1. Zn2AgAs (space group Cmcm): ML-r2SCAN reflectance (650 nm) 52.2 %
2. Zr6SiN4 (space group Cmcm): ML-r2SCAN reflectance (650 nm) 61.0 %
3. Ba3Mg21VPd7 (space group P42/mnm): ML-r2SCAN reflectance (650 nm) 69.4 %
4. Th10Cu2PdPt7 (space group P-3): ML-r²SCAN+rVV10 reflectance (650 nm) 64.0 %
5. TaTi2O (space group Cmcm): ML-r2SCAN reflectance (650 nm) 55.9 %
6. BaBi (space group P63/mmc): ML-r2SCAN reflectance (650 nm) 37.3 %
7. Al3Gd2Ge4 (space group Cmce): ML-r2SCAN reflectance (650 nm) 62.1 %
8. GaIr2 (space group Fddd): ML-r2SCAN reflectance (650 nm) 59.4 %
9. In5RhMn (space group P4/mmm): ML-r2SCAN reflectance (650 nm) 61.9 %
10. GaAu2Sb (space group R3m): ML-r2SCAN reflectance (650 nm) 76.2 %
11. Ru4CaBa3O12 (space group P-1): ML-r2SCAN reflectance (650 nm) 19.6 %
12. Co4Sr3P4 (space group I-43m): ML-r2SCAN reflectance (650 nm) 48.4 %
13. HfCaAs4 (space group Cmmm): ML-r²SCAN+rVV10 reflectance (650 nm) 50.4 %
14. Zn3Ba2Ge5 (space group Ibam): ML-r2SCAN reflectance (650 nm) 54.8 %
15. AgRu5Te8 (space group F-43m): ML-r2SCAN reflectance (650 nm) 44.1 %
16. AuRuV (space group P4/nmm): ML-r2SCAN reflectance (650 nm) 64.3 %
17. Au2YLaSi2 (space group P3m1): ML-r2SCAN reflectance (650 nm) 57.2 %
18. Ni2AsGe3 (space group C2221): ML-r2SCAN reflectance (650 nm) 58.8 %
19. InCo2Nb (space group Fm-3m): ML-r2SCAN reflectance (650 nm) 56.1 %
20. V3Ti2Zr3 (space group P63/mcm): ML-r2SCAN reflectance (650 nm) 59.9 %
21. GaPtMgAl (space group F-43m): ML-r2SCAN reflectance (650 nm) 60.0 %
22. InNi2Sr (space group R-3m): ML-r2SCAN reflectance (650 nm) 50.1 %
23. InTa4C3 (space group P63/mmc): ML-r2SCAN reflectance (650 nm) 55.9 %
24. La2YSi2 (space group I4/mmm): ML-r2SCAN reflectance (650 nm) 49.2 %